{"formula": "CaNi₃O₁₂Si₄", "sg": "C2", "xc": "ML-r2SCAN+U", "log-log slope of magnetic moment versus volume": 0.01}
{"formula": "C9H3Fe2FO6", "sg": "C2/c", "xc": "ML-r2SCAN+rVV10", "log-log slope of magnetic moment versus volume": 0.03}
{"formula": "Mg₃Rh₂V", "sg": "Cmmm", "xc": "ML-r2SCAN meta-GGA", "log-log slope of magnetic moment versus volume": 0.83}
{"formula": "Ir₃Si₇Sr", "sg": "R3̄c", "xc": "ML-r2SCAN meta-GGA", "log-log slope of magnetic moment versus volume": 1.20}
{"formula": "LaNi₁₀Sc", "sg": "Pmmm", "xc": "ML-r2SCAN meta-GGA", "log-log slope of magnetic moment versus volume": 1.35}
{"formula": "As₂CoMn₃", "sg": "Pmc2₁", "xc": "ML-r2SCAN meta-GGA", "log-log slope of magnetic moment versus volume": 0.72}
{"formula": "HgNi₂O₆W", "sg": "P1", "xc": "ML-r2SCAN+U", "log-log slope of magnetic moment versus volume": 0.06}
{"formula": "As₃BaCrN₄Ni₇", "sg": "Amm2", "xc": "ML-r2SCAN meta-GGA", "log-log slope of magnetic moment versus volume": 1.90}
{"formula": "SrYTh2Fe4Si6", "sg": "P1", "xc": "ML-r2SCAN meta-GGA", "log-log slope of magnetic moment versus volume": 1.49}
{"formula": "MnRhV₆", "sg": "Pm3̄", "xc": "ML-r2SCAN meta-GGA", "log-log slope of magnetic moment versus volume": 4.89}
{"formula": "Ir₄MnNiRh₃Zn₅", "sg": "I4/mmm", "xc": "ML-r2SCAN meta-GGA", "log-log slope of magnetic moment versus volume": 0.73}
{"formula": "CoGaTi", "sg": "P6̄2m", "xc": "ML-r2SCAN meta-GGA", "log-log slope of magnetic moment versus volume": 4.17}
{"formula": "MnSi", "sg": "Cmme", "xc": "ML-r2SCAN meta-GGA", "log-log slope of magnetic moment versus volume": 1.64}
{"formula": "Ag₄CuPd", "sg": "C2/m", "xc": "ML-r2SCAN meta-GGA", "log-log slope of magnetic moment versus volume": 1.78}
{"formula": "Cu₄Ga₂HfIr₃MgZn₃", "sg": "P3m1", "xc": "ML-r2SCAN meta-GGA", "log-log slope of magnetic moment versus volume": 1.56}
{"formula": "V6CuF12", "sg": "R-3", "xc": "ML-r2SCAN meta-GGA", "log-log slope of magnetic moment versus volume": 0.11}
{"formula": "Zn3VRh2", "sg": "Cmmm", "xc": "ML-r2SCAN meta-GGA", "log-log slope of magnetic moment versus volume": 1.34}
{"formula": "Y8Ni13Au4S5", "sg": "I4/mmm", "xc": "ML-r2SCAN meta-GGA", "log-log slope of magnetic moment versus volume": 2.81}
{"formula": "Cu₅Nb₄Rh", "sg": "C2/m", "xc": "ML-r2SCAN meta-GGA", "log-log slope of magnetic moment versus volume": 4.55}
{"formula": "Au₂Ga₃₄Mg₃Mn₃", "sg": "C2/m", "xc": "ML-r2SCAN meta-GGA", "log-log slope of magnetic moment versus volume": 1.95}
{"formula": "TlCo3S5", "sg": "C2/m", "xc": "ML-r2SCAN meta-GGA", "log-log slope of magnetic moment versus volume": 2.42}
{"formula": "CeHfO₉Ti₃", "sg": "Imm2", "xc": "ML-r2SCAN+U", "log-log slope of magnetic moment versus volume": 0.20}
{"formula": "Al₄MgNiO₈", "sg": "R3m", "xc": "ML-r2SCAN+U", "log-log slope of magnetic moment versus volume": 0.01}
{"formula": "BiCoS₅Sr₂", "sg": "Pnma", "xc": "ML-r2SCAN+rVV10", "log-log slope of magnetic moment versus volume": 0.26}
{"formula": "MnIn2Ge2F13", "sg": "Pmn21", "xc": "ML-r2SCAN+U", "log-log slope of magnetic moment versus volume": 0.01}
{"formula": "SrOsO3", "sg": "Cm", "xc": "ML-r2SCAN meta-GGA", "log-log slope of magnetic moment versus volume": 0.71}
{"formula": "Cu₂ErO₈Sr₂Ta", "sg": "P4/mmm", "xc": "ML-r2SCAN meta-GGA", "remark": "4f moments left out", "log-log slope of magnetic moment versus volume": 0.21}
{"formula": "AsCo₃", "sg": "Pm3̄m", "xc": "ML-r2SCAN meta-GGA", "log-log slope of magnetic moment versus volume": 1.01}
{"formula": "CaO₈RaRu₂", "sg": "P3̄m1", "xc": "ML-r2SCAN meta-GGA", "log-log slope of magnetic moment versus volume": 0.02}
{"formula": "Co₂Pt₂ScTaW₂", "sg": "P4̄m2", "xc": "ML-r2SCAN meta-GGA", "log-log slope of magnetic moment versus volume": 1.92}
{"formula": "Ir₂MnO₈Si₂", "sg": "C2/c", "xc": "ML-r2SCAN+U", "log-log slope of magnetic moment versus volume": 0.11}
{"formula": "Au₂HfNV₆", "sg": "P4/mmm", "xc": "ML-r2SCAN meta-GGA", "log-log slope of magnetic moment versus volume": 2.37}